Si21B32Se47 glass
functional: ML-r2SCAN+rVV10
remark: a learned potential made the glass
density (d): 3.46 g/cm^3

Nb4Ti2Si3C3 (space group C2/c)
functional: ML-r2SCAN meta-GGA
G: 116 GPa

KZr3S (space group Cmcm), (001)-oriented surface
functional: ML-r2SCAN+rVV10
γ_surf: 0.72 J m-2

SiFe2B4 (space group Immm), one iron and one silicon atom with their lattice sites swapped, charge: 0
functional: ML-r2SCAN meta-GGA
ΔE for site exchange of a nearby atom pair: 1.87 eV